VN(100)/1L-α-In2Se3 (octahedral In down) contact | ML-r2SCAN+rVV10 | unrelaxed work of separation 0.75 J/m²
monolayer phosphorene on Td-MoTe2 | ML-r2SCAN+rVV10 | unrelaxed work of separation 0.30 J/m²
Pt(111)/1L-BiOBr contact | ML-r2SCAN+rVV10 | unrelaxed work of separation 0.48 J/m²
HfN(100)/1L-antimonene contact | ML-r2SCAN+rVV10 | unrelaxed work of separation 1.75 J/m²